{"formula": "silicon carbide", "sg": "#21", "case": "C_Si center, in the growth limit that most favours this defect", "xc": "ML-r2SCAN with HSE06 band edges", "remark": "further charges may be stable", "defect formation energy with E_F halfway between the VBM and CBM [eV]": 3.7}
{"formula": "Ca₅P₈", "sg": "#12", "case": "Se_P center, in the growth limit that most favours this defect", "xc": "ML-r2SCAN with HSE06 band edges", "remark": "further charges may be stable", "defect formation energy with E_F halfway between the VBM and CBM [eV]": 1.1}
{"formula": "CdLa₂BaS₅", "sg": "#99", "case": "V_S center, in the growth limit that most favours this defect", "xc": "ML-r2SCAN with HSE06 band edges", "remark": "further charges may be stable", "defect formation energy with E_F halfway between the VBM and CBM [eV]": -0.2}
{"formula": "Ba2Ge", "sg": "Pnma", "case": "K on Ba's site, in the growth that favours it most", "xc": "ML-r2SCAN with HSE06 band edges", "remark": "further charges may be stable", "defect formation energy with E_F halfway between the VBM and CBM [eV]": 0.3}
{"formula": "K3Sb", "sg": "Fm-3m", "case": "As on Sb's site, in the growth that favours it most", "xc": "ML-r2SCAN+rVV10 with HSE06 band edges", "remark": "further charges may be stable", "defect formation energy with E_F halfway between the VBM and CBM [eV]": 0.1}
{"formula": "Cd₂GeSiP₄", "sg": "#82", "case": "V_P center, in the growth limit that most favours this defect", "xc": "ML-r2SCAN with HSE06 band edges", "remark": "further charges may be stable", "defect formation energy with E_F halfway between the VBM and CBM [eV]": 2.0}
{"formula": "Al₃AgAs₂Te₂", "sg": "#115", "case": "Mg_Al center, in the growth limit that most favours this defect", "xc": "ML-r2SCAN+rVV10 with HSE06 band edges", "remark": "further charges may be stable", "defect formation energy with E_F halfway between the VBM and CBM [eV]": 0.1}
{"formula": "InYCaTe₃", "sg": "#156", "case": "Te_Y center, in the growth limit that most favours this defect", "xc": "ML-r2SCAN with HSE06 band edges", "remark": "further charges may be stable", "defect formation energy with E_F halfway between the VBM and CBM [eV]": 1.3}
{"formula": "ZrSiO4", "sg": "I41/amd", "case": "interstitial Ni", "xc": "an ML model of the study of a defect (r2SCAN, against HSE06's band edges)", "remark": "further charges may be stable", "defect formation energy (DFE) with E_F at the center of the band gap, under defect-favoring growth conditions [eV]": 3.1}
{"formula": "silver aluminum telluride", "sg": "#122", "case": "F_Te center, in the growth limit that most favours this defect", "xc": "ML-r2SCAN+rVV10 with HSE06 band edges", "remark": "further charges may be stable", "defect formation energy with E_F halfway between the VBM and CBM [eV]": 2.3}
{"formula": "AgZn3GaS5", "sg": "P1", "case": "interstitial Li, in the growth that favours it most", "xc": "ML-r2SCAN with HSE06 band edges", "remark": "further charges may be stable", "defect formation energy with E_F halfway between the VBM and CBM [eV]": 0.9}
{"formula": "hafnium titanate", "sg": "#13", "case": "Co_Ti center, in the growth limit that most favours this defect", "xc": "ML-r2SCAN with HSE06 band edges", "remark": "further charges may be stable", "defect formation energy with E_F halfway between the VBM and CBM [eV]": 0.8}
{"formula": "SnZnCuAgSe₄", "sg": "#82", "case": "Sr_Ag center, in the growth limit that most favours this defect", "xc": "ML-r2SCAN+rVV10 with HSE06 band edges", "remark": "further charges may be stable", "defect formation energy with E_F halfway between the VBM and CBM [eV]": 1.6}
{"formula": "SnB4O7", "sg": "Pmn21", "case": "Cl on O's site, in the growth that favours it most", "xc": "ML-r2SCAN with HSE06 band edges", "remark": "further charges may be stable", "defect formation energy with E_F halfway between the VBM and CBM [eV]": 3.9}
{"formula": "Ba₃SbN", "sg": "#194", "case": "Hᵢ center, in the growth limit that most favours this defect", "xc": "ML-r2SCAN+rVV10 with HSE06 band edges", "remark": "further charges may be stable", "defect formation energy with E_F halfway between the VBM and CBM [eV]": 0.3}
{"formula": "strontium gallate", "sg": "#14", "case": "P_O center", "xc": "an ML model of the study of a defect (r2SCAN, against HSE06's band edges)", "remark": "further charges may be stable", "defect formation energy (DFE) with E_F at the center of the band gap, under defect-favoring growth conditions [eV]": 2.4}
{"formula": "BaSiN₂", "sg": "#64", "case": "La_Ba center, in the growth limit that most favours this defect", "xc": "ML-r2SCAN with HSE06 band edges", "remark": "further charges may be stable", "defect formation energy with E_F halfway between the VBM and CBM [eV]": 0.1}
{"formula": "gallium borate", "sg": "#155", "case": "Gaᵢ center, in the growth limit that most favours this defect", "xc": "ML-r2SCAN with HSE06 band edges", "remark": "further charges may be stable", "defect formation energy with E_F halfway between the VBM and CBM [eV]": 3.1}
{"formula": "double perovskite MgCa₂TeO₆", "case": "N_O center, in the growth limit that most favours this defect", "xc": "ML-r2SCAN with HSE06 band edges", "remark": "further charges may be stable", "defect formation energy with E_F halfway between the VBM and CBM [eV]": 4.0}
{"formula": "calcium metavanadate", "sg": "#162", "case": "Vac_O center, in the growth limit that most favours this defect", "xc": "ML-r2SCAN with HSE06 band edges", "remark": "further charges may be stable", "defect formation energy with E_F halfway between the VBM and CBM [eV]": -0.7}
{"formula": "BeCdO₂", "sg": "#61", "case": "S_O center, in the growth limit that most favours this defect", "xc": "ML-r2SCAN with HSE06 band edges", "remark": "further charges may be stable", "defect formation energy with E_F halfway between the VBM and CBM [eV]": 1.9}
{"formula": "alpha-Al₄SiC₄", "case": "Co_Al center, in the growth limit that most favours this defect", "xc": "ML-r2SCAN with HSE06 band edges", "remark": "further charges may be stable", "defect formation energy with E_F halfway between the VBM and CBM [eV]": 2.7}
{"formula": "Sr2GaAlSe5", "sg": "Cmc21", "case": "Pr on Sr's site, in the growth that favours it most", "xc": "ML-r2SCAN+rVV10 with HSE06 band edges", "remark": "further charges may be stable", "defect formation energy with E_F halfway between the VBM and CBM [eV]": -0.2}
{"formula": "ThNI", "sg": "P4/nmm", "case": "Se on I's site, in the growth that favours it most", "xc": "ML-r2SCAN+rVV10 with HSE06 band edges", "remark": "further charges may be stable", "defect formation energy with E_F halfway between the VBM and CBM [eV]": 0.3}